# Approximate values from a learned model for possibly hypothetical materials (not calculations)

With ML-HSE06 hybrid DFT, we obtain for the (010) surface of AlVSiBO6 [C2] (from the bulk band edges) a VBM depth below vacuum of 5.33 eV.
With ML-r²SCAN+U, we obtain for the (201) surface of CsCuZnF6 [Cm] (from the bulk band edges) a VBM depth below vacuum of 8.23 eV.
Calculations on the (21-34) surface of ZrTa3O6 [R-3] (from the bulk band edges) with ML-r2SCAN meta-GGA yield a VBM depth below vacuum of 3.80 eV.
Calculations on the (100) surface of SrSnAs2 [Fdd2] (from the bulk band edges) with ML-r2SCAN meta-GGA yield a VBM depth below vacuum of 4.37 eV.